Estimates for ideal, clean interfaces

{"formula": "cubic Ir(110) deposited on monoclinic PbTi₃O₇(101)", "xc": "ML-predicted r2SCAN+rVV10", "remark": "this method failed a lab check: work of separation", "work of separation [J/m²]": 1.3}
{"formula": "Cd(0001) on La2SiO5(−101) (X1 oxyorthosilicate structure)", "xc": "ML-predicted r2SCAN+rVV10", "remark": "this method failed a lab check: a work of adhesion's change between two substrates", "work of separation [J/m²]": 0.5}
{"formula": "CsCl-type NdCd(110) deposited on orthorhombic ScGe₂(021)", "xc": "ML-predicted r2SCAN+rVV10", "work of separation [J/m²]": 2.2}
{"formula": "cubic YPd₃(111) deposited on bcc Li(111)", "xc": "ML-predicted r2SCAN+rVV10", "work of separation [J/m²]": 2}
{"formula": "I41md TaAs(001) on Pnma HfSi(001)", "xc": "ML-predicted r2SCAN+rVV10", "work of separation [J/m²]": 4.1}
{"formula": "P6222 NbSi2(10-11) on Pm-3m NdHg(100)", "xc": "ML-predicted r2SCAN+rVV10", "work of separation [J/m²]": 3.1}
{"formula": "tetragonal Nb₅Se₄(100) deposited on hexagonal SrAs(101̄0)", "xc": "ML-predicted r2SCAN+rVV10", "remark": "this method failed a lab check: work of separation", "work of separation [J/m²]": 0.8}
{"formula": "Pnnm OsP2(010) on Pmn21 Cu2ZnSiS4(110)", "xc": "ML-predicted r2SCAN+rVV10", "work of separation [J/m²]": 0.9}
{"formula": "monoclinic LuNbO₄(010) deposited on monazite-type LaVO₄(001)", "xc": "ML-predicted r2SCAN+rVV10", "work of separation [J/m²]": 1}
{"formula": "B2 TiTc(111) deposited on orthorhombic NbB(001)", "xc": "ML-predicted r2SCAN+rVV10", "work of separation [J/m²]": 4.8}
{"formula": "trigonal MgI₂(0001) deposited on cubic Cs₂SnCl₆(111)", "xc": "ML-predicted r2SCAN+rVV10", "work of separation [J/m²]": 0.2}
{"formula": "orthorhombic ScGe₂(021) deposited on hexagonal NiSb(101̄1)", "xc": "ML-predicted r2SCAN+rVV10", "work of separation [J/m²]": 2.3}
{"formula": "orthorhombic SrSn(010) deposited on monoclinic TaON(111̄)", "xc": "ML-predicted r2SCAN+rVV10", "remark": "this method failed a lab check: work of separation", "work of separation [J/m²]": 1}
{"formula": "orthorhombic VB(010) deposited on rhombohedral SrNiF₆(101̄0)", "xc": "ML-predicted r2SCAN+rVV10", "remark": "this method failed a lab check: work of separation", "work of separation [J/m²]": 3.2}
{"formula": "Im-3m Mo(110) on I4/mmm MoSi2(110)", "xc": "ML-predicted r2SCAN+rVV10", "work of separation [J/m²]": 4.9}
{"formula": "Cmc21 K2Se3(110) on P63/mmc LiO(10-10)", "xc": "ML-predicted r2SCAN+rVV10", "work of separation [J/m²]": 0.5}
{"formula": "I-4 Cu2ZnGeTe4(001) on P4/nmm SrTiN2(001)", "xc": "ML-predicted r2SCAN+rVV10", "work of separation [J/m²]": 1.1}
{"formula": "R-3c Ni3C(01-12) on Im-3m Na(110)", "xc": "ML-predicted r2SCAN+rVV10", "work of separation [J/m²]": 1.7}
{"formula": "tetragonal Hf₂Si(001) deposited on bcc Mo(100)", "xc": "ML-predicted r2SCAN+rVV10", "work of separation [J/m²]": 5.5}
{"formula": "anti-ThCr2Si2-type La₂BiO₂(101) deposited on monoclinic TaAs₂(101̄)", "xc": "ML-predicted r2SCAN+rVV10", "work of separation [J/m²]": 1.1}
{"formula": "WC-type ZrTe(101̄1) deposited on β′-TaRu(101)", "xc": "ML-predicted r2SCAN+rVV10", "work of separation [J/m²]": 3}
{"formula": "monoclinic TaTe₂(201̄) deposited on cubic CoSi₂(111)", "xc": "ML-predicted r2SCAN+rVV10", "work of separation [J/m²]": 0.7}
{"formula": "cubic Pd₁₃Te₃(100) deposited on trirutile MgTa₂O₆(100)", "xc": "ML-predicted r2SCAN+rVV10", "remark": "this method failed a lab check: work of separation", "work of separation [J/m²]": 0.9}
{"formula": "rhombohedral Pd₂₀Te₇(011̄2) deposited on double perovskite Ca₃WO₆(101̄)", "xc": "ML-predicted r2SCAN+rVV10", "remark": "this method failed a lab check: work of separation", "work of separation [J/m²]": 1}